Machine-learning estimates, not calculations

* PbTi3O7 (100) with a Mo3Si (110) overlayer: ML-r2SCAN+rVV10 (remark: this method failed a lab check: work of separation) work of separation 1.9 J/m²
* Sr2Si (001) with a FeRh (110) overlayer: ML-r2SCAN+rVV10 (remark: this method failed a lab check: work of separation) work of separation 2 J/m²
* SiC (110) (F-43m) with a Sn (100) overlayer: ML-r2SCAN+rVV10 (remark: this method failed a lab check: work of separation) work of separation 1.8 J/m²
* P63mc MoN(10-10) on P63/mmc Os(0001): ML-r2SCAN+rVV10 work of separation 4.2 J/m²
* rhombohedral InSe (0001) with a Pd (111) overlayer: ML-r2SCAN+rVV10 (remark: this method failed a lab check: work of separation) work of separation 1.1 J/m²
* NaInSe2 (10-11) with a Ti (0001) overlayer: ML-r2SCAN+rVV10 (remark: this method failed a lab check: work of separation) work of separation 2.4 J/m²
* TiN (100) with a Pd (110) overlayer: ML-r2SCAN+rVV10 work of separation 2.6 J/m²
* LaMg2 (110) with a TiN (100) overlayer: ML-r2SCAN+rVV10 work of separation 1.7 J/m²
* Ni2Si (100) with an YAg (100) overlayer: ML-r2SCAN+rVV10 work of separation 4.2 J/m²
* CsGeI3 (11-20) with a Pt2B (0001) overlayer: ML-r2SCAN+rVV10 (remark: this method failed a lab check: work of separation) work of separation 1.1 J/m²
* TaTe4 (100) with a Ti5Se4 (100) overlayer: ML-r2SCAN+rVV10 work of separation 0.6 J/m²
* Fm-3m Al(100) on Cmcm ScGe(001): ML-r2SCAN+rVV10 work of separation 1.7 J/m²
* Zr (0001) in contact with Sb2O3 (100): ML-r2SCAN+rVV10 (remark: this method failed a lab check: a work of adhesion's change between two substrates) work of separation 1.4 J/m²
* Li2Se (110) with a SmRh (110) overlayer: ML-r2SCAN+rVV10 (remark: this method failed a lab check: work of separation) work of separation 1 J/m²
* GdAlO3 (100) with a Zr (10-10) overlayer: ML-r2SCAN+rVV10 (remark: this method failed a lab check: work of separation) work of separation 2.4 J/m²
* Pbcn FeAl3Si2(100) on Pnnm InS(010): ML-r2SCAN+rVV10 (remark: this method failed a lab check: work of separation) work of separation 1.3 J/m²
* P6/mmm ThNi2(10-10) on F-43m GaAs(110): ML-r2SCAN+rVV10 (remark: this method failed a lab check: work of separation) work of separation 3.2 J/m²
* P-421c Pd4S(001) on I4/mmm NbGa3(112): ML-r2SCAN+rVV10 work of separation 3.7 J/m²
* Si2CN4 (100) with a TiSe (10-10) overlayer: ML-r2SCAN+rVV10 (remark: this method failed a lab check: work of separation) work of separation 1.2 J/m²
* cubic C (111) with an YSe (100) overlayer: ML-r2SCAN+rVV10 (remark: this method failed a lab check: work of separation) work of separation 3.3 J/m²
* TaGe2 (10-11) with a PrPt2 (100) overlayer: ML-r2SCAN+rVV10 work of separation 3.1 J/m²
* rhombohedral CuAlO2 (11-20) with a TaRu (101) overlayer: ML-r2SCAN+rVV10 (remark: this method failed a lab check: work of separation) work of separation 2.5 J/m²
* bixbyite-type Pr2O3 (110) with a CoPt (001) overlayer: ML-r2SCAN+rVV10 (remark: this method failed a lab check: work of separation) work of separation 2 J/m²
* Mo (110) in contact with N-ended tungsten carbide-type TaN (0001): ML-r2SCAN+rVV10 (remark: this method has passed no lab check, and failed one on pairs that react) work of separation 5.7 J/m²
* Hf3Te2 (001) with a Ti5Si3 (10-10) overlayer: ML-r2SCAN+rVV10 work of separation 1.8 J/m²
* CuInS2 (101) with a LiRhO2 (0001) overlayer: ML-r2SCAN+rVV10 work of separation 0.4 J/m²
* Ca (111) with a Ni2Ge (001) overlayer: ML-r2SCAN+rVV10 work of separation 2.8 J/m²
* P42/mnm IrO2(100) on Pm-3m SrMnO3(110): ML-r2SCAN+rVV10 (remark: this method failed a lab check: work of separation) work of separation 2.9 J/m²
* Ba (110) in contact with anatase-type TiO2 (101): ML-r2SCAN+rVV10 (remark: this method failed a lab check: a work of adhesion's change between two substrates) work of separation 1.8 J/m²
* Zr2Ni (110) with a Mo2C (010) overlayer: ML-r2SCAN+rVV10 work of separation 4.7 J/m²
* Cs2TeBr6 (100) with a Cu (100) overlayer: ML-r2SCAN+rVV10 (remark: this method failed a lab check: work of separation) work of separation 0.3 J/m²
* NbP (103) with a CoPt (001) overlayer: ML-r2SCAN+rVV10 work of separation 4.1 J/m²